NbBO4(110) [I41/amd] with a MgB2(10-10) [P6/mmm] overlayer
functional: ML-r²SCAN+rVV10
remark: this method failed a lab check
work of separation per unit area: 2.0 J/m2

Y9Ga3RhAu9 (space group I4)
functional: ML-r2SCAN meta-GGA
E_form: -0.9 eV per atom

CuMn2S3 (space group Ibam)
functional: ML-r2SCAN meta-GGA
E_form: -0.8 eV per atom

Pd7Mg3 (space group P42/mcm)
functional: ML-DFT (PBEsol)
bulk modulus K: 145 GPa

RbCeCr2O8 (space group C2/m)
functional: ML-r²SCAN+U and HSE06
optical permittivity ε_opt: 3.3

NaLiO (space group P63/mmc)
functional: ML-TASK
estimated band gap: 5.5 eV

PtSiS (space group I4/mmm), Pt–Si antisite pair, charge: 0
functional: ML-r²SCAN+rVV10
total energy change on exchanging the positions of two nearby atoms: 3.7 eV

CaLuAlO4 (space group P21/m)
functional: ML-r2SCAN meta-GGA
hole effective mass: 1.9 m₀

Zn3Ta on amorphous ZrO2 with 7 O/nm² between them
functional: ML-r2SCAN meta-GGA
remark: a learned potential made the glass
unrelaxed interfacial separation energy per unit area: 3.0 J/m2

CaWO4 (space group I41/amd)
functional: ML-r2SCAN meta-GGA
hole effective mass: 4 m₀

glassy Ca-Al-O (cation ratio Ca:Al = 63:37)
functional: ML-r2SCAN meta-GGA
remark: a learned potential made the glass
static relative permittivity ε_r: 12

Ba6Ga5 (space group Immm)
functional: ML-r2SCAN meta-GGA
E_form: -0.4 eV per atom

Sn3MgGa (space group Cmcm)
functional: ML-r2SCAN meta-GGA
estimated band gap: 0.0 eV

HfGeO4(001) [I41/a] with a Co2MnSi(111) [Fm-3m] overlayer
functional: ML-r²SCAN+rVV10
remark: this method failed a lab check
work of separation per unit area: 1.8 J/m2

melt-quenched amorphous titanium-niobium-aluminum (66 at.% Ti, 19 at.% Nb and 15 at.% Al)
functional: ML-r2SCAN meta-GGA
remark: a learned potential made the glass
ΔE_f: 0.0 eV per atom

GeS2P2Cl2 (space group R-3m)
functional: ML-HSE06 hybrid DFT
estimated band gap: 2.4 eV

SrCoSi (space group P4/nmm)
functional: ML-r²SCAN+rVV10
bulk modulus K: 39 GPa

Ni4B3/3C-SiC(110) stack
functional: ML-r2SCAN meta-GGA
areal energy density of the interface: 2.1 J/m2

(110) Li3Ag surface (space group Fm-3m)
functional: ML-r2SCAN meta-GGA
surface energy per unit area: 0.6 J/m2

Rh2P(111) [Fm-3m]/HfO2(100) [Pca21]
functional: ML-r²SCAN+rVV10 with HSE06 band edges
remark: this method failed a lab check
Schottky barrier to the conduction band: 2.1 eV

MgS0.125Se0.0625Te0.8125/Mg0.375Hg0.625Te heterojunction, coherently strained to (110)-oriented CdTe
functional: ML-HSE06+SOC
remark: this method failed a lab check
CBM of Hg0.625Mg0.375Te relative to MgS0.125Se0.0625Te0.8125: -1.1 eV

glassy scandium-selenium (43 at.% Sc and 57 at.% Se)
functional: ML-r²SCAN+rVV10
remark: a learned potential made the glass
ΔE_f: -1.7 eV per atom

Ir4Ge5 (space group P-4c2)
functional: ML-r2SCAN meta-GGA
shear modulus μ: 90 GPa

CoAl(110)/LaOCl(001)
functional: ML-r²SCAN+rVV10
remark: this method failed a lab check
interface separation energy: 0.4 J/m2

TiSi2(010) [Fddd]/TmOI(001) [P4/nmm]
functional: ML-r²SCAN+rVV10 with HSE06 band edges
remark: this method failed a lab check; 4f levels left out
Schottky barrier to the conduction band: 1.2 eV

Ni3InSe2 (space group P63/mmc)
functional: ML-r2SCAN meta-GGA
room-temperature resistivity: 30 μΩ cm

1L SnO supported on TiSe2
functional: ML-r²SCAN+rVV10 with HSE06 band edges
remark: this method failed a lab check
Schottky barrier to the conduction band: 3.0 eV

Zr5Ge3/GaP(110) stack
functional: ML-r²SCAN with HSE06 band edges
remark: this method failed a lab check
Schottky barrier to the conduction band: 1.1 eV

AlSiSe3 homobilayer
functional: ML-r²SCAN+rVV10
remark: this method failed a lab check
separation energy per unit area: 0.25 J/m2

SrYGaSeS3 (space group Pnma)
functional: ML-r²SCAN+rVV10
E_form: -1.9 eV per atom

InAgHg5Te4S6 (space group P21/c)
functional: ML-r²SCAN+rVV10
effective mass of electrons: 0.3 m₀

Tl8W3O20(SeO4) (space group P1)
functional: ML-r2SCAN meta-GGA
E_form: -1.3 eV per atom